PdIr3In2Nb2 in #111 / ML-DFT-PBEsol / incompressibility: 216 GPa
Rb3Ba16Nb3I6O46 in Cc / ML-DFT-r2SCAN / effective hole mass: 11.3 mₑ
SiH6F6N3P in #166 / ML-r2SCAN+rVV10 / effective hole mass: 4.4 mₑ
MoCu2Se4 in #111, Cu self-interstitial (Cu(i)) / ML-r2SCAN+rVV10 with HSE06 band edges (remark: further charges may be stable) / (+/0) thermodynamic transition level above the valence band edge: 0.95 eV
ReSi deposited on InAlP2(110) / ML-DFT-r2SCAN / specific interface energy γ_i: 1.52 J m-2
CaTe5 in Cmcm, (100) surface / ML-RPBE / RPBE adsorption energy of OOH: 4.22 eV
PbHfxSn1−xO3 (x = 0.25)/BaxPb1−xTiO3 (x = 0.5) heterostructure, pseudomorphic on Ba0.5Pb0.5TiO3(001) / an ML model of a dielectric-dependent hybrid + SOC (remark: this method failed a lab check) / valence band step from Ba0.5Pb0.5TiO3 to PbHf0.25Sn0.75O3: -0.31 eV
Hg3CaAs6O18Br2 in #2 / ML-r2SCAN+rVV10 / CBM effective mass: 0.39 mₑ
amorphous S0.76Si0.2Ge0.04 / ML-r2SCAN+D3 (remark: a learned potential made the glass) / formation energy E_f: -0.40 eV/atom
amorphous Co91Zr9 / ML-DFT-r2SCAN (remark: a learned potential made the glass; the modulus is about 15% above a fully relaxed glass's) / elastic modulus: 151 GPa
Pd2Ca4SeF10 in #215, (110) surface plane / ML-DFT-r2SCAN / specific surface energy: 0.59 J m-2
β-CaB4O7, Al on the B site (Al(B)), in the growth environment that most promotes this defect / ML-r2SCAN with HSE06 band edges (remark: further charges may be stable) / defect formation energy E^f for a mid-gap Fermi level: 1.39 eV
Ba9Na14K4O18 in #12 / ML-r2SCAN+rVV10 / incompressibility: 56 GPa
Ru deposited on 6H-SiC(000-1) / ML-DFT-r2SCAN / specific interface energy γ_i: 1.38 J m-2
Rb3GeF7 in #127 / ML-DFT-r2SCAN / effective hole mass: 4.2 mₑ
VFeCoO5 in #36, (110) surface plane / ML-r2SCAN+U / ionization potential (IP): 6.68 eV
ZnxCd1−xSe (x = 0.125)/AlxGa1−xP (x = 0.8125) heterostructure, pseudomorphic on GaAs(001) / ML-HSE06 + SOC (remark: this method failed a lab check) / valence band step from Al0.8125Ga0.1875P to Zn0.125Cd0.875Se: 0.06 eV
Ca3As2 in C2/m / ML-DFT-HSE06 / high-frequency dielectric constant: 6.90
SnAc3Se2 in #119 / ML-r2SCAN+rVV10 / incompressibility: 57 GPa
Sn5Ga9ZnY6Ca3 in #25 / ML-DFT-r2SCAN / ħω_p: 2.96 eV
NbTaBC in #63 / ML-DFT-r2SCAN / incompressibility: 295 GPa
Ni2In3 deposited on Ga2AsP(001) / ML-r2SCAN with HSE06 band edges (remark: this method failed a lab check) / E_c − E_F at the interface: 1.16 eV
La6Pd13Mg4 in Im-3m / ML-DFT-r2SCAN / incompressibility: 88 GPa
P42/mnm RuO2(100) on P42/mnm SnO2(110), fit 2 / ML-r2SCAN+rVV10 with HSE06 band edges (remark: this method failed a lab check) / E_c − E_F at the interface: 0.19 eV
a-DyO0.91N0.39 in contact with GaSb / ML-r2SCAN with hybrid band edges (remark: a learned potential made the glass; this method failed a lab check; 4f levels left out) / conduction band step from GaSb to Dy1O0.91N0.39: 1.45 eV
CaTa2Ni4 in P4/mmm / ML-DFT-r2SCAN / modulus of rigidity (G): 48.6 GPa
Rh6YP4 in #221, neutral vacancy on the P sublattice (V(P)), P-rich / ML-DFT-r2SCAN / formation energy E_f: 1.58 eV
amorphous Si50Ta36Mg14 oxide / ML-DFT-r2SCAN (remark: a learned potential made the glass) / formation energy E_f: -2.93 eV/atom
La2CaGeC in #123 / ML-DFT-HSE06 / predicted bandgap energy: 0.00 eV
SrCaC2O6 in #26, Ag on the Ca site (Ag(Ca)) / ML-DFT-HSE06 (remark: further charges may be stable) / (0/−) thermodynamic transition level above the valence band edge: 1.66 eV
BaMg2As2(0001) (P-3m1) with a Ti5Te4(110) (I4/m) overlayer, lattice match 2 / ML-r2SCAN+rVV10 with HSE06 band edges (remark: this method failed a lab check) / E_c − E_F at the interface: 0.67 eV
P63mc CdBr2(0001) [4H polytype] on Pn-3m Cu2O(110) / ML-r2SCAN+rVV10 (remark: this method failed a lab check) / work of separation per unit area: 0.45 J m-2